Estimates for ideal, clean interfaces

Calculations on BeTe(111)A (F-43m)/Ag2BaGeS4(100) (I-42m) with surrogate r²SCAN+rVV10 yield a work of separation of 1.08 J/m². With surrogate r²SCAN+rVV10, we obtain for WTe2(001) (Pmn21)/HfSi2(010) (Cmcm) a work of separation of 1.33 J/m². With surrogate r²SCAN+rVV10, we obtain for NdMg2(111) (Fd-3m)/TiAlN2(001) (P4/mmm) [rock salt (100)] a work of separation of 1.66 J/m². With surrogate r²SCAN+rVV10, we obtain for Cmcm Hf3AlN(001) on C2/c Cu6Sn5(110) a work of separation of 2.58 J/m². Calculations on PdCoO2(01-12) (R-3m)/CaMg2As2(10-11) (P-3m1) with surrogate r²SCAN+rVV10 (remark: this method failed a lab check: work of separation) yield a work of separation of 1.01 J/m². With surrogate r²SCAN+rVV10, we obtain for Ru(0001) on KCl(110) (rock salt structure) (remark: this method failed a lab check: a work of adhesion's change between two substrates) a work of separation of 0.58 J/m². Calculations on AlB2(0001) (P6/mmm)/Mo2N(001) (I41/amd) with surrogate r²SCAN+rVV10 yield a work of separation of 3.36 J/m². With surrogate r²SCAN+rVV10, we obtain for Pm-3m TbZn(110) on Pm-3m KTaO3(110) (remark: this method failed a lab check: work of separation) a work of separation of 1.71 J/m². Calculations on Mo(100) (Im-3m)/HoHg(100) (Pm-3m) with surrogate r²SCAN+rVV10 yield a work of separation of 3.52 J/m². Calculations on Nb(110) on B-ended ScB2(0001) (aluminium diboride structure) with surrogate r²SCAN+rVV10 (remark: this method has passed no lab check, and failed one on pairs that react) yield a work of separation of 7.16 J/m². With surrogate r²SCAN+rVV10, we obtain for the interface between Ba(110) and PbO(001) (remark: this method failed a lab check: a work of adhesion's change between two substrates) a work of separation of 0.45 J/m². Calculations on the interface between Ir(111) and MoSi2(110) with surrogate r²SCAN+rVV10 (remark: this method has passed no lab check, and failed one on pairs that react) yield a work of separation of 4.63 J/m². Calculations on Na(100) (Im-3m)/NbSe2(0001) (P63/mmc) with surrogate r²SCAN+rVV10 yield a work of separation of 1.35 J/m². Calculations on Co2MnSn(100) (Fm-3m)/NiO(100) (Fm-3m) with surrogate r²SCAN+rVV10 (remark: this method failed a lab check: work of separation) yield a work of separation of 2.63 J/m². With surrogate r²SCAN+rVV10, we obtain for Ce(111) on HfSi(111) (FeB structure) (remark: this method has passed no lab check, and failed one on pairs that react) a work of separation of 2.75 J/m². Calculations on P-3m1 ZrTe2(0001) on P6/mmm CoSn(10-10) with surrogate r²SCAN+rVV10 yield a work of separation of 1.03 J/m². With surrogate r²SCAN+rVV10, we obtain for the interface between Na(110) and NbB(111) (remark: this method has passed no lab check, and failed one on pairs that react) a work of separation of 1.32 J/m². With surrogate r²SCAN+rVV10, we obtain for Dy(10-10) (P63/mmc)/SiO2(101) (P43212) (remark: this method failed a lab check: work of separation) a work of separation of 3.09 J/m². With surrogate r²SCAN+rVV10, we obtain for Zr5Al3C(10-10) (P63/mcm)/Sr3Ti2O7(001) (I4/mmm) (remark: this method failed a lab check: work of separation) a work of separation of 1.34 J/m². Calculations on I4/mmm WSi2(001) on I4/m Nb4N5(001) with surrogate r²SCAN+rVV10 yield a work of separation of 2.15 J/m². With surrogate r²SCAN+rVV10, we obtain for the interface between Li(110) and VC(001) (remark: this method has passed no lab check, and failed one on pairs that react) a work of separation of 2.02 J/m². With surrogate r²SCAN+rVV10, we obtain for Fm-3m NiSi2(110) on Pm-3m YPd3(100) a work of separation of 3.29 J/m². Calculations on R32 Ni3S2(01-12) on R-3m PtCoO2(01-12) with surrogate r²SCAN+rVV10 yield a work of separation of 2.09 J/m². With surrogate r²SCAN+rVV10, we obtain for Cmcm Hf3AlN(001) on Im-3m Mo(111) a work of separation of 3.79 J/m².